Estimates for ideal, clean interfaces

P63mc AlN(10-10) on R-3m BaSiF6(10-10); surrogate r²SCAN+rVV10; ideal work of separation (W<sub>sep</sub>) 0.91 J m⁻²
ZrTe<sub>5</sub> (010) on NbSi<sub>2</sub> (10-11); surrogate r²SCAN+rVV10; ideal work of separation (W<sub>sep</sub>) 1.13 J m⁻²